Neural-network predictions for possibly hypothetical materials (not simulated directly).

| formula | space group | system | functional | remark | result |
|---|---|---|---|---|---|
| amorphous arsenic-antimony-selenium (36 at.% As, 13 at.% Sb and 51 at.% Se) | - | - | ML-r2SCAN+D3 | a learned potential made the glass | estimated gap without tail states 1.6 eV |
| ZnCr2O4 | Fd-3m | (110) surface | ML-r2SCAN+U | - | surface energy 2.1 J/m² |
| MnLi₃₁O₈SCl₁₅ | P4mm | - | ML-r²SCAN | - | shear modulus 29 GPa |
| interface of NaTaO₃ with LaScO₃, strained to BaSn₀.₇₅Ti₀.₂₅O₃ (001) | - | - | an ML model of a dielectric-dependent hybrid+SOC | this method failed a lab check | electron barrier from the first layer into the second 2.2 eV |
| Cu₂CaP₂ | P-3m1 | neutral Ca monovacancy (VCa), Ca-rich conditions | ML-r²SCAN | - | formation energy 4.6 eV |
| Ba2LaBiO6 | R-3 | F on Ba's site, in the growth that favours it most | ML-r2SCAN with HSE06 band edges | further charges may be stable | formation energy with Fermi level in mid gap 2.2 eV |
| YLaTl₂S₄ | P2/m | - | ML-r2SCAN and r2SCAN+rVV10 | - | electronic permittivity 6.5 |
| LuTmO₃ | R-3 | - | ML-HSE06 | 4f levels left out | estimated band gap 5.9 eV |
| Pt₃Nb on top of SiO₂ | - | - | ML-r²SCAN | a learned potential made the glass | unrelaxed work of separation 0.7 J/m² |
| monolayer α-In₂Se₃ (octahedral In down)/Fe (100) interface | - | - | ML-r2SCAN+rVV10 | - | unrelaxed work of separation 4.4 J/m² |
| Cu₄OF₆ | P4₂/nmc | - | ML-r2SCAN+U and HSE06 | - | electronic permittivity 2.8 |
| α-BaCu₂S₂ (100)/hexagonal GaN (11-20) | - | - | ML-r2SCAN+rVV10 with HSE06 band edges | - | valence offset (film less substrate) 1.2 eV |
| KTaO3/BiGa0.5In0.5O3 on NdScO3(001) | - | - | an ML model of a dielectric-dependent hybrid+SOC | this method failed a lab check | hole barrier from the first layer into the second -0.8 eV |
| Fe (110) deposited on AlN (10−10) | - | - | ML-r2SCAN+rVV10 with HSE06 band edges | - | electron barrier 2.9 eV |
| monolayer MoS2 on As(0001) | - | - | ML-r2SCAN+rVV10 with HSE06 band edges | this method failed a lab check | electron barrier 0.3 eV |
| C₈H₁₀O₅ | P2₁ | (20-1) facet | ML-r2SCAN+U | - | surface energy 0.1 J/m² |
| P41212 SiO2(100) on P-3m1 SrMg2Sb2(0001) | - | - | ML-r2SCAN+rVV10 with HSE06 band edges | - | valence offset (film less substrate) -4.3 eV |
| Sn₃Zr₄CO₁₆ | R-3c | - | ML-r²SCAN | - | static dielectric constant 19 |
| amorphous In₂₅.₉Zn₈.₈Ga₇.₁O₅₈.₂ | - | - | ML-r²SCAN | a learned potential made the glass | static dielectric constant 15 |
| BaMnP₂O₈ | C2/m | - | ML-r2SCAN+rVV10 | - | formation energy -2.7 eV per atom |
| amorphous Sn57Zr22In21 oxide | - | - | ML-r2SCAN+rVV10 | a learned potential made the glass | density 6.4 g/cm³ |
| NiSO₄ | P2/c | neutral O monovacancy (VO), O-rich conditions | ML-r2SCAN+U | - | formation energy 2.8 eV |
| PdGeS₃ | Pnnm | - | ML-rev-vdW-DF2 | - | estimated band gap 1.0 eV |
| La₃Sb on top of Al₂O₃, with 4.5 interfacial O atoms per nm² | - | - | ML-r²SCAN | a learned potential made the glass; this method failed a lab check | effective work function 3.2 eV |
| InPt₂Zr₂ | P-1 | - | ML-r²SCAN | - | estimated band gap 0.0 eV |
| W₃Ta₈C₂N₅O₆ | Pm-3m | - | ML-r²SCAN | - | plasma frequency 4.9 eV |
| Ga₃La₅O₁₂ | I2₁2₁2₁ | - | ML-HSE06 | - | electronic permittivity 3.8 |
| CrRb₂O₄ | C2/m | - | ML-r2SCAN+U | - | shear modulus 13 GPa |
| GdNi₂O₄ | Fd-3m | neutral Gd monovacancy (VGd), Gd-rich conditions | ML-r2SCAN+U | - | formation energy 10.9 eV |
| bilayer HfSe2Br2 | - | - | ML-r2SCAN+rVV10 | this method failed a lab check | work of separation 0.23 J/m² |
| V₁₀Er₅Rb₆K₉O₄₀ | Pmna | - | ML-DD-r2SCANH with spin-orbit coupling | 4f levels left out | estimated band gap 6.6 eV |
| pyrochlore Ca₂Nb₂O₇ (110)/chalcopyrite CuAlTe₂ (110) stack | - | - | ML-r2SCAN+rVV10 | this method failed a lab check | work of separation 0.6 J/m² |